Properties predicted by machine learning for real and hypothetical materials (not first-principles results)

[ML-r2SCAN] BaRh2(P2O7)2 [P-1]: highest phonon frequency = 1249 cm-1
[ML-r2SCAN] Ge4 La2 S1 Zn1 [Amm2]: absorption of a small sphere in water (400 to 700 nm) = 15 μm²/μm³
[ML-r2SCAN] Rh1 Sc2 [Fm-3m]: universal anisotropy index = 1.5
[ML-r2SCAN+rVV10] RbNa2In3Te3Se3 [P21]: widest phonon gap = 15 cm-1
[ML-r2SCAN] hafnium diarsenide [Pnnm]: interband ε2 (0.5 eV) = 33
[ML-r2SCAN] HoPt2B2C [I4/mmm]: longitudinal sound speed = 5.0 km/s
[ML-r2SCAN+rVV10] orthorhombic Nb3B4(001) on pyrite CuS2(100): contact potential = -1.3 eV
[ML-r2SCAN] Cu1 Rh1 Sn1 Ti1 [Amm2]: states at Fermi level = 0.38 per eV per atom
[ML-r2SCAN] Y3Pd2Ag4 [C2/m]: reflectance (633 nm) = 55 %
[ML-r2SCAN+rVV10] KBa7InTe2N3 [Pmmn]: interband ε2 (1 eV) = 3.4
[ML-r2SCAN] Ba3 Cu5 Li3 Si2 Sn9 [Cmm2]: interband ε2 (1.5 eV) = 19
[ML-r2SCAN] Al2 Au2 Cu8 Si3 [R-3m]: interband ε2 (5 eV) = 6.7